formula	space group	method	estimated energy band gap [eV]
CaCdGe$_{4}$O$_{12}$Pb$_{2}$	Pmmm	ML-r2SCAN+rVV10	2.01